Estimates from a network trained on simulations for real and hypothetical materials (not simulated directly).

[ML-r²SCAN] Ga2Ti2O7 [P2/m]: shear modulus μ = 67 GPa